crystal & space group & system & method & remark & result \\
\hline
CdTe(110) covered by LaPd5 & - & - & ML-r2SCAN & - & γ_int -0.15 J/m2 \\
Ti2In5 on AlGaN2(0001) & - & - & ML-r2SCAN & - & γ_int 0.76 J/m2 \\
amorphous Si0.73Al0.27O0.782N0.722 & - & - & ML-r2SCAN & a learned potential made the glass & dielectric constant κ (static) 7.26 \\
Li4NiHfO6 & #5 & - & ML-r2SCAN0 & without LO-TO splitting & highest-frequency Γ mode without LO–TO splitting 701 1/cm \\
Cd(OCN)2 & #164 & - & ML-HSE06 & - & estimated band gap Eg 5.07 eV \\
ReRuB4 & #187 & - & ML-r2SCAN & - & shear modulus G 234 GPa \\
CdAl2SiN4 & P1 & - & ML-r2SCAN+rVV10 & - & formation energy -1.22 eV/atom \\
CaMg2Al (1 1 0) surface & #63 & - & ML-r2SCAN & - & WF 3.06 eV \\
a-Al2O3 with a GaNb overlayer & - & - & ML-r2SCAN & a learned potential made the glass; this method failed a lab check & EWF 4.17 eV \\
NbS2–single-layer WSi2N4 interface & - & - & ML-r2SCAN+rVV10 with HSE06 band edges & this method failed a lab check & barrier height ΦBn 2.39 eV \\
Tm3Mg3P4 & Pmc21 & - & ML-r2SCAN, quasi-harmonic to first order & - & mean linear thermal expansion coefficient at 300 K from r2SCAN 11.8 ppm/°C \\
tetragonal ZnSnP2(100) on top of PuBr3-type DyCl3(010) & - & - & ML-r2SCAN+rVV10 & this method failed a lab check & W_sep 0.17 J/m2 \\
Y13HfGe7S7 & R3 & (3-1-24) surface & ML-RPBE & - & DFT-RPBE CO adsorption energy -1.09 eV \\
α-Ga2O3(0001) covered by Zr3Cu4Si2 & - & - & ML-r2SCAN with HSE06 band edges & this method failed a lab check & barrier height ΦBn 0.13 eV \\
Mg2TiIn2Cu8Ir2 & #1 & - & ML-r2SCAN & - & free-carrier plasma frequency 3.59 eV \\
Fe(110) on CeO2(110) (fluorite structure) & - & - & ML-r2SCAN+rVV10 with HSE06 band edges & - & barrier height ΦBn 0.66 eV \\